- Tm$_3$Al$_3$BiTe$_{12}$ (space group C2/m): ML-r²SCAN+rVV10 ħω_p 1.76 eV
- Co$_2$Th$_3$N$_5$ (space group P4/mbm): ML-r²SCAN+rVV10 ħω_p 2.30 eV
- Ti$_4$Ni$_2$C$_3$ (space group P$\bar{3}$m1): ML-r²SCAN ħω_p 2.65 eV
- La$_7$Y$_4$Bi$_3$C$_8$ (space group P4/mmm): ML-r²SCAN ħω_p 2.14 eV
- CuIr$_4$Ga$_4$ (space group I4/mmm): ML-r²SCAN ħω_p 5.20 eV
- NbCo$_3$Au$_2$ (space group Cmmm): ML-r²SCAN ħω_p 3.00 eV
- Cu8Ga2Al (space group C2/m): ML-r²SCAN ħω_p 7.79 eV
- La4Co2Zr (space group Cmcm): ML-r²SCAN ħω_p 2.37 eV